Rough figures, taken from calculations and perturbed at random

We ran approximate HSE06 on Mg on Hf's site next to Ti on Hf's site in HfO2 (Pca21) (remark: the host may rearrange around Mg_Hf–Ti_Hf(+1); a lower state of Mg_Hf–Ti_Hf(+1) may be missing; the host may rearrange around Mg_Hf(+1); the host may rearrange around Ti_Hf(+2)) and found that its binding energy at E_F = the host's own trapped hole's level is 0.79 eV.
We ran approximate HSE06 on the Sr_Hf-V_O complex in HfZrO4 (Pc) (an ordered alloy) and found that its complex binding energy for total charge -2 is 0.41 eV.